# Predictions of a model fitted to DFT for known or invented materials (not first-principles results)

[ML-r²SCAN+rVV10 with HSE06 band edges] Ni3B (001) (Pnma)/MgB7 (010) (Imma) contact (remark: this method failed a lab check): Schottky barrier Φn = 1.27 eV
[ML-r²SCAN+rVV10 with HSE06 band edges] PaAs2 (001) (P4/nmm)/CdS (110) (F-43m) contact (remark: this method failed a lab check): Schottky barrier Φn = 0.35 eV
[ML-r²SCAN+rVV10 with HSE06 band edges] NbTe2 (20-1) (C2/m)/MgSb2O6 (001) (P42/mnm) contact (remark: this method failed a lab check): Schottky barrier Φn = 1.02 eV
[ML-r²SCAN+rVV10 with HSE06 band edges] Au (100) (Fm-3m)/RbLaS2 (10-14) (R-3m) contact (remark: this method failed a lab check): Schottky barrier Φn = 1.29 eV
[ML-r²SCAN+rVV10 with HSE06 band edges] RuB2 (100) (Pmmn)/ZnGa2O4 (110) (Fd-3m) contact (remark: this method failed a lab check): Schottky barrier Φn = 0.83 eV
[ML-r²SCAN+rVV10 with HSE06 band edges] ZrC (100) (Fm-3m)/Rb2HgO2 (001) (I4/mmm) contact (remark: this method failed a lab check): Schottky barrier Φn = 2.35 eV
[ML-r²SCAN+rVV10 with HSE06 band edges] LaCd (110) (Pm-3m)/SiC (110) (F-43m) contact (remark: this method failed a lab check): Schottky barrier Φn = 0.66 eV
[ML-r²SCAN+rVV10 with HSE06 band edges] P42/mnm IrO2(100) on P42/nmc ZrO2(001) (remark: this method failed a lab check): Schottky barrier Φn = 2.59 eV
[ML-r²SCAN+rVV10 with HSE06 band edges] Ag (100) (Fm-3m)/YOF (0001) (R-3m) contact (remark: this method failed a lab check): Schottky barrier Φn = 2.86 eV
[ML-r²SCAN+rVV10 with HSE06 band edges] Rh (110) (Fm-3m)/Cu2CdSiTe4 (001) (I-42m) contact (remark: this method failed a lab check): Schottky barrier Φn = 0.75 eV
[ML-r²SCAN+rVV10 with HSE06 band edges] Au (100) (Fm-3m)/K3Bi (0001) (P63/mmc) contact (remark: this method failed a lab check): Schottky barrier Φn = -0.22 eV
[ML-r²SCAN+rVV10 with HSE06 band edges] LuPd (100) (Pm-3m)/Ca2V2O7 (101) (P-1) contact, lattice match 2 (remark: this method failed a lab check): Schottky barrier Φn = 0.52 eV